Neural-network predictions for known or invented materials (not first-principles results):

Within ML-r²SCAN, trigonal LiNb$_2$CO$_2$ (P$\bar{3}$m1) is found to have a shear elastic modulus of 89 GPa.